Surrogate-model predictions

TiIr3(100) (Pm-3m) with a VB(010) (Cmcm) overlayer
functional: ML-predicted r2SCAN+rVV10
W_sep: 6.18 J/m²